Machine-learning estimates, not calculations

Calculations on a film of Fm3̄m ScSb (100) on Cmcm NiB (010) with ML-r2SCAN+rVV10 yield a separation work of 1.9 J m-2.
Calculations on a film of Pm3̄m YPt₃ (110) on Pmc2₁ AlInN₂ (100) [wurtzite (11-20)] with ML-r2SCAN+rVV10 (remark: this method failed a lab check: work of separation) yield a separation work of 2.5 J m-2.
Calculations on a film of C2/m Hf₂Te (100) on I4₁md TaAs (001) with ML-r2SCAN+rVV10 yield a separation work of 3.2 J m-2.
With ML-r2SCAN+rVV10, we obtain for a film of Cmce CoGe₂ (111) on Fm3̄m La (100) a separation work of 2.9 J m-2.
Calculations on P63/mmc Pt2B(0001) on Pm-3m TlBr(110) with ML-r2SCAN+rVV10 (remark: this method failed a lab check: work of separation) yield a separation work of 1.1 J m-2.
With ML-r2SCAN+rVV10, we obtain for P42/mnm IrO2(100) on Ama2 Sr2SnS4(100) (remark: this method failed a lab check: work of separation) a separation work of 1.1 J m-2.
With ML-r2SCAN+rVV10, we obtain for a film of P6₃/mcm Zr₅Ge₃ (101̄0) on F4̄3m AlAs (110) (remark: this method failed a lab check: work of separation) a separation work of 2.4 J m-2.
Calculations on a film of Fm3̄m Co₂MnSn (111) on Pm3̄n Mo₃Ga (111) with ML-r2SCAN+rVV10 yield a separation work of 5.3 J m-2.
With ML-r2SCAN+rVV10, we obtain for a film of P4₂/mnm Ti₂N (210) on Fm3̄m Ag (100) a separation work of 2.8 J m-2.
Calculations on a film of Cmcm ScSi (001) on Cmc2₁ Bi₂SiO₅ (100) with ML-r2SCAN+rVV10 (remark: this method failed a lab check: work of separation) yield a separation work of 2.6 J m-2.
With ML-r2SCAN+rVV10, we obtain for a film of P4₂/mnm TaO₂ (110) on R3̄m RbErO₂ (0001) (remark: this method failed a lab check: work of separation) a separation work of 0.4 J m-2.
Calculations on a film of Pm3̄m NdCd (111) on I4/mcm Hf₂Si (001) with ML-r2SCAN+rVV10 yield a separation work of 2.7 J m-2.